{"compound": "Hf3Nb on amorphous SiO2", "method": "ML-r2SCAN", "remark": "a learned potential made the glass", "work of separation W_sep without relaxation [J m-2]": 3.33}
{"compound": "(10-13)-oriented Y4GaC3 surface", "space_group": "No. 194", "method": "ML-r2SCAN", "surface energy [J m-2]": 1.24}
{"compound": "BaCa4Pd5", "space_group": "P2", "method": "ML-r2SCAN", "bulk modulus [GPa]": 48.5}
{"compound": "SrSi(LuO3)2", "space_group": "No. 26", "method": "ML-HSE06", "static relative permittivity": 12.8}
{"compound": "Rb2TlGaS4", "space_group": "No. 121", "method": "ML-B3LYP", "remark": "without LO-TO splitting", "top zone-centre optical mode [1/cm]": 348}
{"compound": "Ca2PO3N", "space_group": "Pnma", "system": "interstitial Ca", "method": "ML-HSE06", "remark": "further charges may be stable", "(+1/0) thermodynamic transition level above the valence band edge [eV]": 4.63}
{"compound": "PdF4(100) contacted by Mn3Ga(001)", "method": "ML-r²SCAN+rVV10 with HSE06 band edges", "remark": "this method failed a lab check", "Schottky barrier height for electrons [eV]": 1.08}
{"compound": "Sr2Ir2Ti3", "space_group": "C2/m", "method": "ML-r2SCAN", "plasma frequency [eV]": 2.33}
{"compound": "InP(100)/Nb3Sn interface", "method": "ML-r²SCAN with HSE06 band edges", "remark": "this method failed a lab check", "Schottky barrier height for electrons [eV]": 0.38}
{"compound": "BaCo8P4", "space_group": "No. 87", "system": "P/Co site exchange, charge: 0", "method": "ML-r²SCAN+rVV10", "defect formation energy E_form of a closely spaced antisite pair [eV]": 3.25}
{"compound": "amorphous W0.62Te0.24Al0.14O2.55", "method": "ML-r²SCAN+rVV10", "remark": "a learned potential made the glass", "Young's modulus [GPa]": 40.3}
{"compound": "Ba5Al4Ge2O7", "space_group": "P-31c", "system": "neutral Al vacancy, Al-rich", "method": "ML-r2SCAN", "defect formation energy [eV]": 3.46}